Learned estimates of DFT results for real and hypothetical materials:

crystal, symmetry, method, m_h* (DOS) [m₀]
Tl₂HCl, R3̄m, ML-r²SCAN+rVV10, 0.62
AgLuC₂O₆, C2/c, ML-r2SCAN, 15.3
CaCsAuBr₆, P312, ML-r²SCAN+rVV10, 13.2
Sr4Mg3ZnHg8F32, P1, ML-r²SCAN+U, 12.6